Predictions of a model fitted to DFT (not first-principles results)

Compound & Space group & System & Theory & Remark & Result \\
\hline
tetragonal In(101) deposited on orthorhombic W2C(010) & - & - & ML-r2SCAN+rVV10 & this method failed a lab check & separation work 2.82 J m-2 \\
Li2PbMgO4 & I-4m2, #119 & - & ML-r²SCAN & - & high-frequency dielectric constant 4.46 \\
Ca5Sn2N6 & Pbam, #55 & Ca hopping between interstitial positions, ion charge: 2, path: the easiest & ML-r2SCAN+rVV10 on a learned potential's paths & - & activation barrier for hopping 0.80 eV \\
cubic Ir(100) deposited on cubic TiNiSn(100) & - & - & ML-r2SCAN+rVV10 & this method failed a lab check & separation work 4.71 J m-2 \\
Sc2Ir2Ga & C2/c & (001) surface & ML-r²SCAN & - & specific surface energy 1.68 J m-2 \\
SiSeS & Cmmm, #65 & S-site Sc & ML-r2SCAN+rVV10 with HSE06 band edges & further charges may be stable & charge-state transition level (0/-1) referenced to the VBM 2.25 eV \\
Zn5In5Sn3Pb3 & Pbca, #61 & - & ML-r²SCAN & - & plasma frequency ωp 4.67 eV \\
monoclinic ScAl3N4(010) [wurtzite (11-20)] deposited on orthorhombic Sr3SiO(100) & - & - & ML-r2SCAN+rVV10 & this method failed a lab check & separation work 1.07 J m-2 \\
SrHfO3(001) covered by Pb(001) & - & - & ML-r2SCAN+rVV10 with HSE06 band edges & - & φBn 2.09 eV \\
Zr3Ir contact on Si(111), with interfacial Zr & - & - & ML-r2SCAN with HSE06 band edges & this method failed a lab check & φBn 0.26 eV \\
NdSbO4 & P2_1/c, #14 & - & ML-r²SCAN & - & r2SCAN electronic dielectric constant 4.01 \\
rhombohedral Sr2NI(0001)/cubic BaSnO3(100) heterostructure & - & - & ML-r2SCAN+rVV10 with HSE06 band edges & - & valence band lineup (Sr2NI measured from BaSnO3) 0.13 eV \\